Learned estimates of DFT results for possibly hypothetical materials

Nb₄Al₉Ni₃Mo₂ in Amm2 | ML-HSE06 hybrid DFT | predicted band gap: 0.0 eV
Hg₂Cd₂ZnSe₅ in I-4m2 | ML-HSEsol | predicted band gap: 0.8 eV